Machine-learning estimates for real and hypothetical materials (not calculations)

At the ML-r2SCAN+U level, the (24-1) surface of NaTaN2O6 in C2/c (from the bulk band edges) shows an E_vac − E_VBM of 7.4 eV.
According to ML-r2SCAN+U, the (112) surface of InSnO4 in Cmcm (from the bulk band edges) has an E_vac − E_VBM of 7.1 eV.
At the ML-HSE06 level, a (001)-oriented SrZr(PS4)2 surface in C2/m (from the bulk band edges) shows an E_vac − E_VBM of 5.1 eV.
According to ML-r2SCAN+rVV10, the (221) surface of PbSe in Cmcm (from the bulk band edges) has an E_vac − E_VBM of 5.0 eV.